Surrogate-model predictions

Cmc21 Sr2Nb2O7(010) on P2/c YTaO4(010) / ML-estimated r2SCAN+rVV10 / work of separation 0.68 J/m²
cubic GaN(100) covered by Co₂Si(100) / ML-estimated r2SCAN+rVV10 (remark: this method failed a lab check: work of separation) / work of separation 3.95 J/m²
P21/c MoO2(010) on Pm-3m HfIr3(110) / ML-estimated r2SCAN+rVV10 / work of separation 2.44 J/m²
AgScSe₂(10-10) covered by Tl(10-11) / ML-estimated r2SCAN+rVV10 (remark: this method failed a lab check: work of separation) / work of separation 0.63 J/m²
Au(001) deposited on PdCoO₂(01−12) / ML-estimated r2SCAN+rVV10 (remark: this method has passed no lab check, and failed one on pairs that react) / work of separation 1.56 J/m²
K(110) deposited on Sr-terminated SrMoO₃(001) / ML-estimated r2SCAN+rVV10 (remark: this method has passed no lab check, and failed one on pairs that react) / work of separation 0.37 J/m²
P6/mmm HfB2(10-11) on Fm-3m Mg2Si(111) / ML-estimated r2SCAN+rVV10 (remark: this method failed a lab check: work of separation) / work of separation 1.57 J/m²
Sr₂Si(100) covered by MoP(10-10) / ML-estimated r2SCAN+rVV10 (remark: this method failed a lab check: work of separation) / work of separation 1.65 J/m²
YOF(01-12) covered by Sc₂Si₂O₇(110) / ML-estimated r2SCAN+rVV10 / work of separation 1.37 J/m²
ScAlN₂(010) [wurtzite (10-10)] covered by Ti(10-10) / ML-estimated r2SCAN+rVV10 (remark: this method failed a lab check: work of separation) / work of separation 2.91 J/m²
CdSnP₂(110) covered by Ca₃SnO(110) / ML-estimated r2SCAN+rVV10 / work of separation 1.24 J/m²
Pt₂Ge₃(100) covered by TiTe₂(0001) / ML-estimated r2SCAN+rVV10 / work of separation 1.08 J/m²